Estimates from a network trained on simulations for possibly hypothetical materials (not first-principles results)

ML-r2SCAN+rVV10 run on amorphous Ta76Hf24 oxide (remark: a learned potential made the glass) finished: formation energy = -3.18 eV per atom
ML-r2SCAN run on non-crystalline Fe–Zr–Hf (72 at.% Fe, 16 at.% Zr and 12 at.% Hf) (remark: a learned potential made the glass) finished: formation energy = 0.03 eV per atom
ML-r2SCAN+rVV10 run on ZnBaHfInOx glass (Zn:Ba:Hf:In = 62:20:12:6) (remark: a learned potential made the glass) finished: formation energy = -2.22 eV per atom
ML-r2SCAN+rVV10 run on Hf-La-O-N glass (cation ratio Hf:La = 60:40, N/(N+O) = 0.3) (remark: a learned potential made the glass) finished: formation energy = -3.10 eV per atom